Estimated by a model fitted to DFT

At the estimated r2SCAN+rVV10 level, a film of CoGe$_2$ (110) [Cmce] on AlSb (110) [F$\bar{4}$3m] (remark: this method failed a lab check: work of separation) shows a work of separation of 1.65 J/m².

At the estimated r2SCAN+rVV10 level, PdF4(100) [Fdd2] grown on BaNiO3(10-10) [P63/mmc] shows a work of separation of 1.64 J/m².

At the estimated r2SCAN+rVV10 level, a film of ScRh$_3$ (110) [Pm$\bar{3}$m] on BaTiO$_3$ (100) [Amm2] (remark: this method failed a lab check: work of separation) shows a work of separation of 2.26 J/m².

At the estimated r2SCAN+rVV10 level, a film of Tb (0001) [P6$_3$/mmc] on TaC (100) [Fm$\bar{3}$m] shows a work of separation of 2.84 J/m².

At the estimated r2SCAN+rVV10 level, I41md NbAs(001) on F-43m BP(110) (remark: this method failed a lab check: work of separation) shows a work of separation of 3.47 J/m².

According to estimated r2SCAN+rVV10, a film of NbAs$_2$ (20$\bar{1}$) [C2/m] on Al (100) [Fm$\bar{3}$m] has a work of separation of 1.89 J/m².

At the estimated r2SCAN+rVV10 level, a film of Hf$_3$AlN (001) [Cmcm] on LaPd$_3$ (110) [Pm$\bar{3}$m] shows a work of separation of 3.8 J/m².

According to estimated r2SCAN+rVV10, a film of Zr$_2$Se (100) [Pnnm] on CuCl (100) [F$\bar{4}$3m] (remark: this method failed a lab check: work of separation) has a work of separation of 1.32 J/m².